To the reader: each result here is what a machine-learned model estimates the named functional would give, not a calculation or measurement. Some random noise has been added.

Within surrogate HSE06, the pairwise binding energy for a defect pair in SiGe with interstitial vanadium next to the C-on-Si substitution (remark: all defects neutral) comes to about 0.5 eV.
For a pair of adjacent defects in Si2N2O (Cmc21) comprising Ru at a site normally held by N and a vacancy on the N sublattice, the binding energy (cost of moving the two defects far apart, all species neutral) expected from surrogate HSE06 is 2.89 eV.
In the case of LaAlO3 containing a single Zr interstitial and an interstitial Zn atom as nearest neighbours, the neutral complex binding energy from surrogate HSE06 is 0.8 eV.
Checked the surrogate r2SCAN dopant segregation energy (best interface site relative to the semiconductor interior, negative if the interface is preferred) for an extra Sc atom between lattice sites placed at the Nb3Ge (A15)-on-Ge(110) interface (remark: an idealized interface) and got -2.8 eV.
[surrogate HSE06] The neutral complex binding energy for the nearest-neighbour configuration of the P_Se substitutional defect and the Ag_i defect in zinc-blende ZnSe is 2.7 eV.
For the interface segregation energy (referenced to the dopant inside the semiconductor, negative if the best interface site attracts it) for an extra Ag atom between lattice sites at the interface between ScRh3 and SiGe(001) (remark: an idealized interface), the surrogate r2SCAN value is about -2.45 eV.
What does surrogate HSE06 give for the neutral-state binding energy of a vacancy on the Ge sublattice in the first coordination shell of the C-on-Si substitution in SiGe, ordered as zinc blende (the real alloy is random)? -0.2 eV.
System: Ge (Fd-3m) containing substitutional Se and one La atom in place of a host Ge atom as nearest neighbours; functional: surrogate HSE06; complex binding energy (sum of the two neutral formation energies minus that of the neutral pair): 2.7 eV.
In this work, the total binding energy for a cluster of two Al and two S substituted next to a vacancy in Ge (Fd-3m) (remark: all defects neutral) at the surrogate HSE06 level is 5.20 eV.
According to surrogate r2SCAN+rVV10, the relaxed work of separation (impurity left on the energetically preferred surface) for wolframite-type MgWO4(-111) coated with Re(0001), with Cr impurities at 8.2e14 cm⁻² at the boundary (remark: this method failed a lab check: a work of adhesion's change between two substrates) equals 1.8 J/m².
Property: pair binding energy (energy of the isolated neutral defects minus that of the neutral pair); system: a monovacancy in the first coordination shell of substitutional S on the Ge site in Ge; surrogate HSE06 value: 2.0 eV.
Within surrogate HSE06, the defect binding energy (pair and separate parts all uncharged, positive means bound) for a single Ge vacancy immediately neighbouring one Re atom in place of a host Si atom in SiGe (F-43m) comes to about 2.59 eV.
